Please note that all values here are machine-learned estimates of the indicated method's results, not actual calculations or measurements. Some random noise has been added.

ML-HSE06 puts the pair stabilization energy (energy saved by combining two neutral defects into a neutral complex) for Zn on the Ge sublattice adjacent to an interstitial C atom in SiGe (F-43m) at 1.71 eV.
The entry for the La(111)/Hf-ended HfB2(0001) (aluminium diboride structure) stack with 13.1 atoms/nm² of C between the layers (remark: this method has passed no lab check, and failed one on pairs that react) records the ML-r2SCAN+rVV10 film-substrate work of separation (including relaxation, with the impurity remaining on the surface where it is more stable) as 3.8 J/m².
Using ML-HSE06, we find that the incremental interstitial binding energy for the complex formed when an interstitial Nb atom joins a monovacancy with one N substituted in its first shell in germanium (remark: all defects neutral) is 4.4 eV.
With exchange and correlation described by ML-r2SCAN, the segregation energy (best interface site versus semiconductor bulk, negative values favour pile-up) for Te on a host lattice site at the interface of LaGe (relaxed from COD 7222537) on Si(111) (remark: an idealized interface) is about -1.5 eV.
